CrCuGe (Pca21), (010) surface / an ML model of the study of adsorption in HSE06 (starting from r²SCAN's structures) / adsorption energy of OH by HSE06 -0.15 eV
(101)-oriented CaCoGa surface (Pnma, #62) / ML-r2SCAN meta-GGA / adsorption energy of NH3 by r2SCAN -0.79 eV
(011)-oriented CoMn2Sn surface (Imm2, #44) / ML-RPBE / adsorption energy of H by RPBE -0.50 eV
(111)-oriented AlRh2Si3 surface (Pn-3m, #224) / an ML model of the study of adsorption in HSE06+D4 (starting from r²SCAN's structures) / adsorption energy of H by HSE06+D4 -0.37 eV
NiTa (P63/mmc), (20-21) surface / ML-RPBE / adsorption energy of N by RPBE -1.97 eV
SrBe4Fe7CuAs16 (Cmcm), (011) surface / ML-RPBE / adsorption energy of CO by RPBE -1.18 eV
(010)-oriented Ag2CuGa3Pd5PtSc8 surface (Amm2, #38) / ML-r2SCAN meta-GGA / adsorption energy of H by r2SCAN -0.74 eV
(01-18)-oriented OSi8Y surface (R-3m, #166) / an ML model of the study of adsorption in HSE06+D4 (starting from r²SCAN's structures) / adsorption energy of F by HSE06+D4 -2.11 eV
(103)-oriented AlP2Rh2 surface (I4/mmm, #139) / ML-RPBE / adsorption energy of CH3 by RPBE 0.57 eV
(10-11)-oriented AuCa6Sb2 surface (P-62m, #189) / ML-RPBE / adsorption energy of CO by RPBE -1.22 eV
(001)-oriented Mg4PbPd surface (P4/nbm, #125) / ML-r2SCAN meta-GGA / adsorption energy of F by r2SCAN -2.19 eV
(100)-oriented GeOs surface (P213, #198) / ML-RPBE / adsorption energy of H by RPBE -0.35 eV
(110)-oriented Ba2FeO6Pt surface (Fm-3m, #225) / ML-RPBE / adsorption energy of OOH by RPBE 3.57 eV
(11-20)-oriented AlTa3V8 surface (R3m, #160) / an ML model of the study of adsorption in HSE06+D4 (starting from r²SCAN's structures) / adsorption energy of OH by HSE06+D4 -2.48 eV
Sb4Se3S3 (Pmc21), (010) surface / ML-RPBE / adsorption energy of H by RPBE 0.72 eV
Pt2GeSi (Pmmn), (001) surface / ML-RPBE / adsorption energy of S by RPBE -0.08 eV
(001)-oriented CuGe4La9S28Sb3Y3 surface (P1, #1) / ML-RPBE / adsorption energy of H by RPBE 0.25 eV
(100)-oriented Nd3Pd5V5 surface (C2/m, #12) / ML-RPBE / adsorption energy of CO by RPBE -1.59 eV
CoNi3 (Pm-3m), (111) surface / ML-RPBE / adsorption energy of CH3 by RPBE 0.77 eV
(10-1)-oriented Ac8Ir4K surface (C2/m, #12) / ML-RPBE / adsorption energy of CO by RPBE -1.45 eV
Co2GaAl (Fm-3m), (331) surface / ML-RPBE / adsorption energy of H by RPBE -0.50 eV
(113)-oriented Ni2RhSc surface (P4/mmm, #123) / an ML model of the study of adsorption in HSE06 (starting from r²SCAN's structures) / adsorption energy of H by HSE06 -1.00 eV
Ta3V3Sb2 (R32), (0001) surface / ML-RPBE / adsorption energy of H by RPBE -0.96 eV
Zn (Fm-3m), (111) surface / ML-RPBE / adsorption energy of N by RPBE 1.48 eV